Surrogate-model predictions

Q: What does estimated HSE06 give for As on O's site next to C on Hf's site in monoclinic HfO2 (space group P21/c)?
A: The complex binding energy with E_F at the host's own trapped hole's level is 2.37 eV.